Estimates, from a fitted model

For each compound: ML-estimated atomic volume [Å³ per atom]; ML-estimated bulk modulus [GPa]; ML-estimated linear thermal expansion coefficient [10⁻⁶ K⁻¹]
RbSc$_{6}$SnN$_{3}$O$_{6}$ = 13.60 131 8.5
Ho2AsO2 = 17.60 88 13.7
KBa$_{4}$Nb$_{3}$Se = 38.5 19.3 21.0
R$\bar{3}$m RbPr$_{0.98}$Gd$_{0.02}$S$_{2}$ = 29.4 42.2 15.5
RbBrF$_{2}$ = 21.8 16.8 43.8
I4$_{1}$/amd TeSiO$_{4}$ = 12.98 60 10.3
Ca$_{3}$Fe$_{5}$B$_{13}$O$_{29}$ = 9.14 173 6.3
Cs$_{3}$MnHOF$_{7}$ = 18.78 18.1 27.0
LaO$_{0.81}$F$_{0.19}$HoS$_{2}$ = 20.5 90 12.1
K2SiZn = 32.3 19.1 31.1
NaH$_{2}$AsOF$_{6}$ = 11.92 19.8 25.9
V2CoNiO7 = 11.52 98 9.2
SrPr$_{2}$ZnS$_{5}$ = 22.6 66 15.1
PbBr$_{4}$ (plumbic bromide) = 36.1 11.3 32.3
TiS$_{3}$O$_{8}$ = 14.22 18.2 18.3
TeHg$_{6}$As$_{4}$Br$_{6}$ = 28.7 24.2 28.6
Ge(Hg2S3)2 = 23.4 40.5 10.4
Ba$_{3}$TmLa$_{3}$O$_{9}$ = 18.09 100 10.1
K$_{6}$Na$_{3}$InSb$_{4}$ = 35.7 19.0 30.4
Ba8Cu4Si8Ge33.34Sn0.57 = 22.8 60 13.6
Ca$_{2}$NiP$_{2}$O$_{8}$ = 12.11 85 11.0
P4/ncc Ag$_{4}$ZnSe$_{3}$ = 21.4 53 19.4
Cd$_{2}$SnGeAs$_{4}$ = 26.2 65 5.9
P8Br2O11 = 17.85 13.0 28.2